TaC on CdS(0001) by ML-r2SCAN with HSE06 band edges (remark: this method failed a lab check) => Schottky barrier height for electrons -0.1 eV
interface between IrO₂ and Ga₂AsP(110) by ML-r2SCAN with HSE06 band edges (remark: this method failed a lab check) => Schottky barrier height for electrons 1.1 eV
ScB2 on Si(110) by ML-r2SCAN with HSE06 band edges (remark: this method failed a lab check) => Schottky barrier height for electrons 0.5 eV
interface between V₄As₃ and InP(100) by ML-r2SCAN with HSE06 band edges (remark: this method failed a lab check) => Schottky barrier height for electrons 0.4 eV
interface between YIr₂ and β-Ga₂O₃(001) by ML-r2SCAN with HSE06 band edges (remark: this method failed a lab check) => Schottky barrier height for electrons 0.2 eV
interface between ScSn₂ and GaN(0001) by ML-r2SCAN with HSE06 band edges (remark: this method failed a lab check) => Schottky barrier height for electrons 0.9 eV
interface between TiPt₃ and BP(110) by ML-r2SCAN with HSE06 band edges (remark: this method failed a lab check) => Schottky barrier height for electrons 1.3 eV
interface between Pt₃Sn and Si(100), with interfacial Sb by ML-r2SCAN with HSE06 band edges (remark: this method failed a lab check) => Schottky barrier height for electrons 0.5 eV
interface between IrTe₂ and 4H-SiC(0001) by ML-r2SCAN with HSE06 band edges (remark: this method failed a lab check) => Schottky barrier height for electrons 1.3 eV
PdCu3 on GaP(001) by ML-r2SCAN with HSE06 band edges (remark: this method failed a lab check) => Schottky barrier height for electrons 1.3 eV
interface between Hf₅Ga₃ and CdTe(001) by ML-r2SCAN with HSE06 band edges (remark: this method failed a lab check) => Schottky barrier height for electrons 0.4 eV
interface between TiGa₃ and O-terminated diamond(110) by ML-r2SCAN with HSE06 band edges (remark: this method failed a lab check) => Schottky barrier height for electrons 3.2 eV
interface between TiH₂ and In₂AsP(001) by ML-r2SCAN with HSE06 band edges (remark: this method failed a lab check) => Schottky barrier height for electrons -0.1 eV
interface between VN and ZnO(10-10) by ML-r2SCAN with HSE06 band edges (remark: this method failed a lab check) => Schottky barrier height for electrons -0.1 eV
interface between TaIr₃ and InP(110) by ML-r2SCAN with HSE06 band edges (remark: this method failed a lab check) => Schottky barrier height for electrons 0.3 eV
interface between YB₁₂ and H-terminated diamond(100) by ML-r2SCAN with HSE06 band edges (remark: this method failed a lab check) => Schottky barrier height for electrons 4.7 eV
interface between YAg and GaAs(110) by ML-r2SCAN with HSE06 band edges (remark: this method failed a lab check) => Schottky barrier height for electrons 0.5 eV
ScAl3 on ZnO(10-10) by ML-r2SCAN with HSE06 band edges (remark: this method failed a lab check) => Schottky barrier height for electrons -0.4 eV
LaCu2 on AlGaN2(10-10) by ML-r2SCAN with HSE06 band edges (remark: this method failed a lab check) => Schottky barrier height for electrons 2.0 eV
interface between NbCrN and ZnO(000-1) by ML-r2SCAN with HSE06 band edges (remark: this method failed a lab check) => Schottky barrier height for electrons 0.1 eV
interface between V₂C and AlGaSb₂(001) by ML-r2SCAN with HSE06 band edges (remark: this method failed a lab check) => Schottky barrier height for electrons 0.5 eV
interface between MgRh and AlAs(110) by ML-r2SCAN with HSE06 band edges (remark: this method failed a lab check) => Schottky barrier height for electrons 0.9 eV
interface between VB₂ and c-BN(110) by ML-r2SCAN with HSE06 band edges (remark: this method failed a lab check) => Schottky barrier height for electrons 3.1 eV
interface between NbSn₂ and AlN(0001) by ML-r2SCAN with HSE06 band edges (remark: this method failed a lab check) => Schottky barrier height for electrons 1.9 eV